{"formula": "LaCuO2(01-12) (R-3m)/GaAs(110) (F-43m)", "xc": "ML-r²SCAN+rVV10 with HSE06 band edges", "valence band offset ΔE_v (positive if lower in GaAs) [eV]": -1.49}
{"formula": "MgSc2S4(100) (Fd-3m)/CaMg2N2(10-11) (P-3m1)", "xc": "ML-r²SCAN+rVV10 with HSE06 band edges", "valence band offset ΔE_v (positive if lower in CaMg2N2) [eV]": -1.50}
{"formula": "R-3m RbNdS2(10-14) on F-43m TiPtGe(110)", "xc": "ML-r²SCAN+rVV10 with HSE06 band edges", "remark": "4f levels left out", "valence band offset ΔE_v (positive if lower in TiPtGe) [eV]": -2.10}
{"formula": "ThCl4(100) (I41/amd)/CaTiSiO5(100) (P21/c)", "xc": "ML-r²SCAN+rVV10 with HSE06 band edges", "valence band offset ΔE_v (positive if lower in CaTiSiO5) [eV]": 0.68}